Pd2Rh4Sb3As [P-4m2]
functional: ML-r2SCAN
incompressibility K: 161 GPa

LuCu2P2 [I4/mmm]
functional: ML-r2SCAN
incompressibility K: 122 GPa

Ca2InSc3 [P63cm]
functional: ML-r2SCAN
incompressibility K: 41 GPa

Pt2AuAl [I4/mmm]
functional: ML-r2SCAN
incompressibility K: 202 GPa

GeOF2 [Pnna]
functional: ML-r2SCAN+rVV10
incompressibility K: 12 GPa

Na4Li2SnO5 [I4mm]
functional: ML-r2SCAN
incompressibility K: 68 GPa

TaNb8AlB8C4 [Cm]
functional: ML-r2SCAN
incompressibility K: 273 GPa

Bi3Ta12SbO36 [Cm]
functional: ML-r2SCAN
incompressibility K: 118 GPa

Y4Mg5Zr [P4/mmm]
functional: ML-r2SCAN
incompressibility K: 47 GPa

ThPt4Ge12 [Im-3]
functional: ML-r2SCAN
incompressibility K: 124 GPa

AlAuN3H9 [P21/c]
functional: ML-r2SCAN+rVV10
incompressibility K: 16 GPa

ZnIn2SnP4 [I-42m]
functional: ML-r2SCAN+rVV10
incompressibility K: 71 GPa

W4Pt5Au2 [P2/m]
functional: ML-r2SCAN
incompressibility K: 250 GPa

Sn2H3LaN8O2 [P-1]
functional: ML-r2SCAN+rVV10
incompressibility K: 42 GPa

Y2NaAlN [P4/mmm]
functional: ML-r2SCAN
incompressibility K: 72 GPa

TmFe4Ga8 [I4/mmm]
functional: ML-r2SCAN
incompressibility K: 109 GPa

LaGa2Bi [P4/mmm]
functional: ML-r2SCAN+rVV10
incompressibility K: 59 GPa

Sr6IrAg [P-31c]
functional: ML-r2SCAN
incompressibility K: 18 GPa

LaBi4BI2O8 [Imm2]
functional: ML-r2SCAN
incompressibility K: 50 GPa

Ba3PtP [R-3m]
functional: ML-r2SCAN+rVV10
incompressibility K: 20 GPa

Hf3Mg3Pd5Pt [Pm]
functional: ML-r2SCAN
incompressibility K: 136 GPa

Ca8YSc7Al8 [I4/m]
functional: ML-r2SCAN
incompressibility K: 43 GPa

RbNaNbOF5 [P4/nmm]
functional: ML-r2SCAN
incompressibility K: 31 GPa

Ni6CuC [P-6m2]
functional: ML-r2SCAN
incompressibility K: 219 GPa

Pb2TiWO6 [P-1]
functional: ML-r2SCAN+U
incompressibility K: 131 GPa

Mg2ZrIr2 [Cmmm]
functional: ML-r2SCAN
incompressibility K: 98 GPa

Li4CoFeS4 [Pc]
functional: ML-r2SCAN
incompressibility K: 45 GPa

Mg4Mn3Ru [Pmmm]
functional: ML-r2SCAN
incompressibility K: 65 GPa

Pt8In2Cu [P4/mmm]
functional: ML-r2SCAN
incompressibility K: 216 GPa

Rb2Si4O9 [P-1]
functional: ML-r2SCAN
incompressibility K: 32 GPa

YAuAgIn2 [I-4m2]
functional: ML-r2SCAN
incompressibility K: 80 GPa

K11Zn3Ni2H6I15 [P21/c]
functional: ML-r2SCAN
incompressibility K: 13 GPa